Rb3Na2I3F2 (I4/mmm) by ML-r2SCAN+rVV10 -> hole effective mass mp* 2.9 m_0
Mg2TiO4 (C2/m, No. 12), Cu_Ti, Δμ at the growth limit of lowest defect ΔHf by ML-r2SCAN with HSE06 band edges (remark: further charges may be stable) -> formation energy with the Fermi level at midgap 1.5 eV
a-Si85O9H6 (ρ = 2.713 g/cm³) by ML-r2SCAN+rVV10 (remark: a learned potential made the glass) -> modulus of elasticity in tension 140 GPa
V3W3Si2(136) (Pmm2, No. 25) by ML-r2SCAN -> E_surf 3.1 J/m^2
Ba3Ca8Sb2AsN3 (P-1, No. 2) by ML-r2SCAN and r2SCAN+rVV10 -> εs 21
BaCa14La (P4/mmm, No. 123) by ML-r2SCAN -> ΔHf 0.0 eV atom⁻¹
BaZnCl4(101) (I4_1/a, No. 88), from the bulk band edges by ML-HSE06 -> ionization potential 8.4 eV
TiRh4(112) (I4/m, No. 87) by ML-r2SCAN -> E_surf 2.3 J/m^2
1L WSe2 on a Pt3Sn (111) electrode by ML-r2SCAN+rVV10 with HSE06 band edges (remark: this method failed a lab check) -> n-type Schottky barrier height 1.0 eV
amorphous 95.3MgO-4.7Lu2O3 (mol%) by ML-r2SCAN (remark: a learned potential made the glass) -> static dielectric constant ε0 11
two-layer WS2 slab by ML-r2SCAN+rVV10 (remark: this method failed a lab check) -> interfacial work of separation 0.34 J/m^2
Sc2Co3Ru (P63/mmc), (10-10) surface by ML-r2SCAN -> WF 3.4 eV
amorphous 86In2O3·14Y2O3 by ML-r2SCAN (remark: a learned potential made the glass) -> static dielectric constant ε0 16
BiIn3Te6 (Pnma), (101) surface, from the bulk band edges by ML-HSE06 -> ionization potential 5.2 eV
Ba2SrTeO6 (R-3, No. 148), N_O by ML-HSE06 (remark: further charges may be stable) -> (0/1−) defect level above the top of the valence band 2.4 eV
Pm-3m Cu3Au(110) on Fm-3m PbTe(111) by ML-r2SCAN+rVV10 (remark: this method failed a lab check) -> separation work 1.4 J/m^2
two-layer Ni2BiTe2 slab by ML-r2SCAN+rVV10 (remark: this method failed a lab check) -> interfacial work of separation 0.44 J/m^2
amorphous Si7Ge5As6Te82 by ML-r2SCAN+D3 (remark: a learned potential made the glass) -> estimated electronic gap not counting tail states 1.0 eV
BaMoON2 (Pmc21) by ML-r2SCAN -> hole effective mass mp* 1.4 m_0
Hf18Ni3AgW8(101) (P-4, No. 81) by ML-PBEsol -> E_surf 2.4 J/m^2
Hf2ZrSnN (Cmcm), (021) surface by ML-r2SCAN -> WF 3.7 eV
V15WC8 (Cm), (112) surface by ML-r2SCAN -> r2SCAN-calculated adsorption energy E_ads for H2O -1.3 eV
Ca7La7MgZrRh8Au8(201) (P4/mmm, No. 123) by ML-r2SCAN -> E_surf 0.9 J/m^2
RuAl on Si(110) by ML-r2SCAN with HSE06 band edges (remark: this method failed a lab check) -> n-type Schottky barrier height 0.6 eV